Estimates for ideal, clean interfaces

formula & method & remark & work of separation [J m⁻²] \\
\hline
ZrRh$_{3}$(100) on a TbAs(100) substrate & ML-estimated r2SCAN+rVV10 & - & 3.1 \\
Ni$_{3}$Si(100) on a Hf$_{3}$Te$_{2}$(001) substrate & ML-estimated r2SCAN+rVV10 & - & 1.8 \\
tetragonal YSi$_{2}$(101) on a Ba$_{3}$GeO(010) substrate & ML-estimated r2SCAN+rVV10 & this method failed a lab check: work of separation & 1.5 \\
Xe(111) on a Si(110) substrate & ML-estimated r2SCAN+rVV10 & - & 0.2 \\
Fm-3m LaMg3(110) on Fm-3m Ni(110) & ML-estimated r2SCAN+rVV10 & - & 3.4 \\
Ti$_{3}$AlC$_{2}$(0001) on a TiSb$_{2}$(112) substrate & ML-estimated r2SCAN+rVV10 & - & 3.4 \\
Ru(10$\bar{1}$0) on a KAuO$_{2}$(010) substrate & ML-estimated r2SCAN+rVV10 & this method failed a lab check: work of separation & 0.5 \\
Mo(100) on an YGa$_{2}$(10$\bar{1}$1) substrate & ML-estimated r2SCAN+rVV10 & - & 3.4 \\
Pnma NiGe(001) on P4/mmm FePt(001) & ML-estimated r2SCAN+rVV10 & - & 3.3 \\
Ti$_{5}$Te$_{4}$(100) on a cubic ZnS(111)B substrate & ML-estimated r2SCAN+rVV10 & this method failed a lab check: work of separation & 0.3 \\
Th(111) on an AgYTe$_{2}$(100) substrate & ML-estimated r2SCAN+rVV10 & this method failed a lab check: work of separation & 1.5 \\
W(110)–VSi-terminated V$_{3}$Si(001) interface & ML-estimated r2SCAN+rVV10 & this method has passed no lab check, and failed one on pairs that react & 5.4 \\